Note: every value here is a machine-learned estimate of the named method's result; none was calculated or measured. Some random noise has been added.

System: interstitial Ru sitting between the RhSi (FeSi type) film and the Si(001) surface (remark: an idealized interface); functional: estimated r2SCAN; interfacial segregation energy: -3.5 eV.
Result for B at an interstitial site paired with La substituting for Zn at nearest-neighbour distance in wurtzite ZnO (remark: all defects neutral), estimated HSE06 level, binding energy: 0.2 eV.
Applied to a pair of adjacent defects in bulk 2H-MoS2 comprising the Pd interstitial and a vacancy left by a missing Mo atom, estimated HSE06 gives the pair binding energy (neutral charge states, negative if unbound) as 3.2 eV.
With estimated r2SCAN, the interfacial work of separation (both surfaces relaxed, impurity retained by the one that binds it more strongly) for a layer of Pt(111) on a substrate of Al2SiO5(001) (andalusite structure) with 4.1 Cl atoms per square nanometre sandwiched between them (remark: not checked against measurements) is about 0.0 J/m².
The estimated HSE06 vacancy-dopant cluster binding energy (amount by which the neutral cluster lies below all its isolated neutral parts) for a vacancy whose nearest neighbours include four As in Si is 6.75 eV.
